Surrogate-model predictions

We ran ML-estimated HSE06 on substitutional K on the Hf site as a nearest neighbour of the La_Hf substitutional defect in HfO2 [Pca21] (remark: shallow levels aren't counted) and found that its 0/-1 charge-state transition energy above the VBM is 1.14 eV.
We ran estimated HSE06 on Nb on Al's site next to interstitial Al in wurtzite AlN (remark: shallow levels aren't counted) and found that its location of ε(+3/+2) above the valence band edge is 2.99 eV.
We ran ML-estimated HSE06 on the Sr_Al-Ti_Al complex in θ-Al2O3 (remark: shallow levels aren't counted) and found that its ε(-1/-2) above the valence band maximum is 6.22 eV.
We ran estimated HSE06 on the F_Si-P_Si pair in 4H-SiC (remark: shallow levels aren't counted) and found that its thermodynamic -1/-2 level above the valence band is 2.79 eV.